Estimated by a model fitted to DFT

compound	method	remark	work per unit area to separate the interface into two free surfaces [J m⁻²]
film of tetragonal Nb₅Te₄(100) on tetragonal ZnGeP₂(100)	surrogate r2SCAN+rVV10	this method failed a lab check: work of separation	0.84
film of cubic ZrRh₃(100) on hexagonal InGaO₃(0001)	surrogate r2SCAN+rVV10	this method failed a lab check: work of separation	2.36